# Approximate values from a learned model for real and hypothetical materials

When the (101) surface of MgWO4 in P2/c is calculated with ML-r2SCAN+U+rVV10, the ionization potential is 7.28 eV.

We ran ML-DFT-r2SCAN on crystalline Nb3Pt on amorphous HfO2 with 2 O/nm² between them (remark: a learned potential made the glass; this method failed a lab check) and found that its Φ_m,eff is 3.97 eV.

We ran ML-DFT-r2SCAN on Nb2AlB6 (0001) in P6/mmm, No. 191 and found that its O adsorption energy (r2SCAN) is -1.48 eV.

When Cs2RbNiF6 in I4/mmm is calculated with ML-r2SCAN+U, the m_e* is 5.5 m_e.

When La4CuN2 in Cmcm, No. 63 is calculated with ML-DFT-r2SCAN, the formation energy from the elements is -0.86 eV/atom.

We ran ML-DFT-r2SCAN on a neutral V_Mo center in TaMo2C2 in Pnnm, No. 58 (molybdenum chemical potential at its upper limit) and found that its formation energy E_f is 2.37 eV.

When Cr6NiPd2Se12 in Fd-3m, No. 227 is calculated with ML-DFT-PBEsol, the predicted band gap is 0.00 eV.

When the Nb2CS2–1L-WS2 interface is calculated with ML-r2SCAN+rVV10 with HSE06 band edges (remark: this method failed a lab check), the n-type Schottky barrier is 1.76 eV.

We ran ML-DFT-r2SCAN on CaLa2Ti3Ga6Au3 in Cmcm, No. 63 and found that its shear modulus μ is 47.8 GPa.

When Co on Zn's site in Cd4ZnTe5 in Pc is calculated with ML-DFT-HSE06 (remark: further charges may be stable), the (0/+) defect level above the top of the valence band is 0.01 eV.

We ran ML-r2SCAN+rVV10 on amorphous Sb-Te-Se (23 at.% Te and 21 at.% Se, balance Sb) (remark: a learned potential made the glass) and found that its formation energy per atom (E_form) is -0.01 eV/atom.

When the AuAl2(111)–1L-GaSe interface is calculated with ML-r2SCAN+rVV10 with HSE06 band edges (remark: this method failed a lab check), the n-type Schottky barrier is 0.74 eV.

We ran ML-DFT-r2SCAN on Ba3PtIn (110) in C2/m, No. 12 and found that its surface energy per unit area is 0.39 J/m².

We ran ML-DFT-r2SCAN on Ac2CuSbPt2Se3 in Pnma and found that its shear modulus μ is 31.6 GPa.

We ran ML-DFT-r2SCAN on amorphous hafnium tantalum zirconium oxide (Hf0.58Ta0.35Zr0.07O2.175) (remark: a learned potential made the glass) and found that its ε_s is 19.3.

When Ta2MoPb in P4/nmm, No. 129 is calculated with ML-DFT-r2SCAN, the shear modulus μ is 28.3 GPa.

We ran ML-DFT-r2SCAN on bismuth(III) telluride in R-3c, No. 167 and found that its hole mass is 0.40 m_e.

We ran ML-r2SCAN with HSE06 band edges on a N_i center in Ta3Be6Al2N11 in P2_1/c, No. 14 (in the growth limit that most favours this defect) (remark: further charges may be stable) and found that its defect formation enthalpy with the Fermi energy at midgap is 4.03 eV.

When MgIr2 on GaP(110) is calculated with ML-r2SCAN with HSE06 band edges (remark: this method failed a lab check), the n-type Schottky barrier is 1.19 eV.

When K9B5As2S9O42 in Ibca, No. 73 is calculated with ML-DFT-r2SCAN, the hole mass is 34 m_e.

When a film of SrH2(001) on cubic C(110) is calculated with ML-r2SCAN+rVV10 with HSE06 band edges, the valence band discontinuity ΔE_v (positive if higher in SrH2) is -0.39 eV.

We ran ML-DFT-r2SCAN on MoB6O12 (8-3-52) in R-3, No. 148 and found that its surface energy per unit area is 0.43 J/m².

We ran ML-HSE06 with spin–orbit coupling on the junction between Si0.84375Ge0.15625 and Si0.9375Ge0.0625 (substrate: Si0.25Ge0.75(001)) (remark: this method failed a lab check) and found that its valence band discontinuity ΔE_v (positive if higher in Si0.84375Ge0.15625) is 0.04 eV.

We ran ML-DFT-r2SCAN on Ag2FeAsSe4 (010) in Pmn2_1, No. 31 and found that its H adsorption energy (r2SCAN) is 0.68 eV.

We ran ML-DFT-HSE06 on Sn4SF6 in Pna2_1, No. 33 and found that its predicted band gap is 3.42 eV.

We ran ML-r2SCAN+rVV10, averaged at 300 K on C4H14CaN2O7 in P-1, No. 2 and found that its ⟨m_h*⟩ is 11.3 m_e.

We ran ML-r2SCAN+rVV10 on amorphous tantalum hafnium zirconium aluminum oxide (Ta0.44Hf0.36Zr0.11Al0.09O2.175) (remark: a learned potential made the glass) and found that its density is 7.81 g/cm^3.

We ran ML-DFT-HSE06 on SnPo in Fm-3m, No. 225 and found that its predicted band gap is 0.03 eV.

We ran ML-HSE06 with spin–orbit coupling on the junction between Al0.375Ga0.625As and Al0.625Ga0.375As0.75P0.25 (substrate: GaAs(001)) (remark: this method failed a lab check) and found that its conduction band discontinuity ΔE_c (positive if higher in Al0.625Ga0.375As0.75P0.25) is -0.14 eV.

When TaN(10-10) (P-62m) deposited on Sr2PdO3(001) is calculated with ML-r2SCAN+rVV10 (remark: this method failed a lab check), the work of separation is 2.55 J/m².

When the amorphous P2Ti2S9/GaN heterojunction is calculated with ML-r2SCAN with hybrid band edges (remark: a learned potential made the glass; this method failed a lab check), the electron injection barrier is 1.18 eV.

When Pb5O(PO4)3 in P6_3/m, No. 176 is calculated with ML-DFT-r2SCAN, the hole mass is 4.1 m_e.